# Values estimated by a neural network for possibly hypothetical materials (not simulated directly)

[ML-r2SCAN] ReNbInSc in P4mm: imaginary part of the interband dielectric function at 0.5 eV = 31.0
[ML-r2SCAN+rVV10 with HSE06 band edges] GeTe in R3m, F on Te's site, in the growth that favours it most (remark: further charges may be stable): formation energy at the VBM for charge state -1 = 2.16 eV
[ML-r2SCAN+U] GdCrO4 in I4122: logarithmic volume derivative of the magnetic moment = 0.14
[ML-r2SCAN shifted to the HSE06 gap] ScLaGeO₅ in C2/c: static refractive index n(0) = 1.90
[ML-r2SCAN with HSE06 band edges] ZrBaO₃ in R3̄c, niobium substitutional on zirconium, growth conditions giving the lowest defect formation energy (remark: further charges may be stable): formation energy at the VBM for charge state -1 = 5.17 eV
[ML-r2SCAN] NdIr2Cu2 in P4/nmm: imaginary part of the interband dielectric function at 0.75 eV = 49.8
[ML-r2SCAN] Ge₄MoCr₃ in Pmmm: electrical resistivity times electron MFP = 27.5 ×10⁻¹⁶ Ω m²
[ML-r2SCAN+U] Al₂SrO₄ in P2₁/m: elastic constant C11 = 308 GPa
[ML-r2SCAN+rVV10 with HSE06 band edges] P3̄m1 SrZn₂P₂(0001)/P3̄m1 La₂O₂Se(0001): barrier height for electrons going from La₂O₂Se to SrZn₂P₂ = -0.58 eV
[ML-r2SCAN] CaAgSn3 in I4mm: widest phononic band gap = 7 cm-1
[ML-r2SCAN] ZnCo₁₄As in I4/mmm: μ_0M_s = 1.616 T
[ML-r2SCAN+rVV10] Ba3Sc3Al3CoCu2 in P4/mmm: ⟨ε_2^inter⟩ (800–2500 nm) = 26.8